Output of a DFT surrogate (not simulated directly)

1. Ti₂PoO₆ (C2): ML-r2SCAN (remark: without LO-TO splitting) maximum zone-center phonon frequency (no LO-TO splitting) 773 cm⁻¹
2. Zn0.4375Cd0.5Mg0.0625S0.125Te0.875/In0.6875Ga0.3125As0.3125P0.6875 on GaSb(110): ML-HSE06 + spin-orbit coupling (remark: this method failed a lab check) electron barrier from Zn₀.₄₃₇₅Cd₀.₅Mg₀.₀₆₂₅S₀.₁₂₅Te₀.₈₇₅ into In₀.₆₈₇₅Ga₀.₃₁₂₅As₀.₃₁₂₅P₀.₆₈₇₅ -0.97 eV
3. Ca₄SiN₄ (P2₁/c), neutral N vacancy defect, at the N-rich extreme: ML-r2SCAN defect formation enthalpy ΔH_f 3.21 eV
4. intermetallic MnAg₄Pd₃ (C2/m): ML-r2SCAN predicted VBM–CBM gap 0.00 eV